ML-r2SCAN+rVV10 shifted to the HSE06 gap predicts that ordered MgTe<sub>0.75</sub>Se<sub>0.25</sub> in Pm-3m, No. 221 has a direct absorption onset at α = 10 μm⁻¹ of 3.50 eV.
ML-r2SCAN+rVV10 shifted to the HSE06 gap predicts that C9H10HoCl3O9 in P-1 has a direct absorption onset at α = 10 μm⁻¹ of 4.75 eV.
ML-r2SCAN+rVV10 shifted to the HSE06 gap gives H<sub>25</sub>C<sub>23</sub>SeBr<sub>2</sub>NO<sub>7</sub> in Cc, No. 9 a direct absorption onset at α = 10 μm⁻¹ of 4.49 eV.
ML-r2SCAN+rVV10 shifted to the HSE06 gap gives Cs2PtTe2 in Immm a direct absorption onset at α = 10 μm⁻¹ of 2.67 eV.